At the ML-r2SCAN+rVV10 level, the 1L-PdSe₂/TaC(100) interface shows a work of adhesion W_adh for rigid separation of 1.49 J m⁻².
According to ML-r²SCAN, NaGeBiSbTe₅ in C2/c has a heat of formation of -0.30 eV/atom.
At the ML-HSE level, sulfur-site nitrogen in AsSF in P2₁/m (remark: further charges may be stable) shows a (-/0) thermodynamic transition level above the valence band edge of 1.40 eV.
According to ML-HSE06 with spin–orbit coupling, AlSb₀.₆₂₅P₀.₃₇₅/In₀.₃₇₅Al₀.₆₂₅As₀.₂₅Sb₀.₇₅, (001) orientation, at the in-plane lattice constant of InP (remark: this method failed a lab check) has a ΔEv (AlP₀.₃₇₅Sb₀.₆₂₅ relative to In₀.₃₇₅Al₀.₆₂₅As₀.₂₅Sb₀.₇₅) of -0.54 eV.
According to ML-r2SCAN, quasi-harmonic to first order, TiAl₉CdGa₃P₁₄ in I2₁2₁2₁ has a direction-averaged linear expansion coefficient αL(300 K) computed with the r2SCAN functional of 4.1 ×10⁻⁶ K⁻¹.
At the ML-r2SCAN+rVV10 level, P4/nmm LaOF(101) on Fm-3m LiBr(100) (remark: this method failed a lab check) shows an interfacial work of separation of 0.66 J m⁻².
At the ML-r²SCAN level, YOs₂B₂ in P4/nmm shows an estimated E_gap of 0.00 eV.
According to ML-r²SCAN, Cd₇Zn₂(OH)Se₂S₆Br in P2₁/m has a high-frequency dielectric constant ε∞ (r2SCAN) of 5.17.
According to ML-r2SCAN+rVV10, ZrCr2Sn2Se6S3 in Imm2 has a heat of formation of -0.87 eV/atom.
At the ML-HSE level, Sr₃GeSe₄ in Pmm2 shows an estimated E_gap of 1.79 eV.
According to ML-HSE, the (011) surface plane of In₂AlAs₃ in C222₁ (from the bulk band edges) has an ionization potential (IP) of 5.32 eV.
At the ML-r2SCAN+rVV10 level, Na5MgC12(BH4)2 in P21/m shows an estimated E_gap of 0.00 eV.